ordered Mg₀.₅Cd₀.₅Te [Pmc2₁], substitutional cobalt on the magnesium site, defect formation energy minimized over growth conditions
functional: ML-r2SCAN+rVV10 with HSE06 band edges
remark: further charges may be stable
formation energy with the Fermi level at midgap: 0.47 eV

Sr3ZnGe8F24 [P42/mnm]
functional: ML-TASK
predicted energy gap: 5.37 eV

Hf₃AlS₆ [I4₁/amd], (211) slab
functional: ML-r2SCAN+rVV10
WF: 4.42 eV

La3Sb on amorphous SiO2
functional: ML-r2SCAN
remark: a learned potential made the glass; this method failed a lab check
effective metal work function: 3.12 eV

bilayer VIrCl4
functional: ML-r2SCAN+rVV10
remark: this method failed a lab check
separation energy per unit area: 0.235 J/m2

KH₁₇C₁₅O₂₅F₁₈ [P4/mmm]
functional: ML-r2SCAN+rVV10
electron band mass: 6.0 m0

ordered AlSb₀.₇₅P₀.₂₅ [P4̄3m], Alᵢ diffusion, ion charge: 3, path: the easiest
functional: ML-r2SCAN+rVV10 on a learned potential's paths
migration energy barrier: 0.83 eV

Cu₅CsSe₃ [Pmma]
functional: ML-r2SCAN
electron band mass: 0.35 m0

In₃MgSiN₅ [Cm]
functional: ML-r2SCAN
ε∞: 6.08

Er3Rh6Ga2 [Im-3m]
functional: ML-r2SCAN
ρ(300 K): 61 micro-ohm cm

AlAs/Si₁₋ₓSnₓ (x = 0.09375) heterostructure (substrate: Si₀.₅Ge₀.₅(001))
functional: ML-HSE06 + spin-orbit coupling
remark: this method failed a lab check
ΔEc (Si₀.₉₀₆₂₅Sn₀.₀₉₃₇₅ relative to AlAs): -0.24 eV

PbIrLiH₆ [F4̄3m]
functional: ML-r2SCAN
hole effective mass: 1.31 m0

PbZr₂Si₃ [Pmmn]
functional: ML-HSE06
predicted energy gap: 0.00 eV

RbBSe3 [P21/c], N on Se's site
functional: ML-r2SCAN+rVV10 with HSE06 band edges
remark: further charges may be stable
acceptor ionization energy (−/0): 0.89 eV

Bi₃Cu₃Fe₆Yb₃As₂ [Pm]
functional: ML-r2SCAN
enthalpy of formation: -0.24 eV atom⁻¹

NiTa₃B₃ [Cmcm], (010) slab
functional: ML-r2SCAN
WF: 4.54 eV

Ag₅VTl₂Ge₂Te₁₀ [P1̄]
functional: ML-r2SCAN+rVV10
hole effective mass: 1.06 m0

NbRbO₃ [Fd3̄m]
functional: ML-r2SCANh
remark: without LO-TO splitting
maximum zone-center phonon frequency (no LO-TO splitting): 847 1/cm

Ge₂TeS₆ [C222₁]
functional: ML-r2SCAN+rVV10
electron band mass: 1.08 m0

SrSeO₃ [P2/c]
functional: ML-r2SCAN
electron band mass: 1.76 m0

Bi₃Ag₂AlCaTe₃F₁₁ [P1̄]
functional: ML-r2SCAN
enthalpy of formation: -2.34 eV atom⁻¹

TaB on a Si(111) substrate, with interfacial Ga
functional: ML-r2SCAN with HSE06 band edges
remark: this method failed a lab check
φBn: 0.61 eV

Au₈N [P6₃/mmc]
functional: ML-r2SCAN
predicted energy gap: 0.00 eV

ZnO/AlₓGa₁₋ₓN (x = 0.3125) heterostructure (substrate: AlN(0001))
functional: ML-HSE06 + spin-orbit coupling
remark: this method failed a lab check
ΔEc (Al₀.₃₁₂₅Ga₀.₆₈₇₅N relative to ZnO): 0.81 eV